* SbSn2O5 [No. 2]: ML-DFT-r2SCAN Debye temperature from the mean phonon frequency 619 K
* ordered Ta2W0.5Mo0.5 [No. 216]: ML-DFT-r2SCAN reflectivity (633 nm) 55.7 %
* Pt2Ag5Au5 [No. 12]: ML-DFT-r2SCAN interband contribution to ε_2 at 0.75 eV 39.2
* MgAlCl4 [No. 2]: ML-r²SCAN+rVV10 speed of sound (longitudinal) 3.45 km s⁻¹
* Immm V3B4(001) on Pnnm FeSe2(101): ML-r²SCAN+rVV10 with HSE06 band edges (remark: this method failed a lab check) Schottky barrier height for holes 0.84 eV
* Cs3K3Ag6P4 [No. 150]: ML-DFT-r2SCAN non-SOC r2SCAN band gap 1.30 eV
* TlLi2SnF8 [No. 2]: ML-DFT-HSE06 estimated smallest direct gap 3.95 eV
* V3Tc4Mo2Pd9 [No. 160]: ML-DFT-r2SCAN magnetic moment per atom 0.001 Bohr magnetons per atom